Surrogate-model predictions

monoclinic HfO2, As on Hf's site next to interstitial Hf by estimated HSE06 (remark: shallow levels aren't counted) => ε(-1/-2) − E_V 4.89 eV
4H-SiC, C on Si's site next to Zr on C's site by ML-predicted HSE06 => binding energy (positive if they attract) (C_Si(0) + Zr_C(+3) → C_Si–Zr_C(+3)) 2.38 eV
monoclinic ZrO2 [P21/c], Nb on Zr's site next to P on Zr's site by ML-predicted HSE06 => fixed-charge binding energy (q = -4) -0.16 eV
diamond cubic Si, Mn at an interstitial site in the first coordination shell of interstitial Cu by ML-HSE06 => pair binding energy (Cu_i(+1) + Mn_i(+1) → Cu_i–Mn_i(+2)) 0.1 eV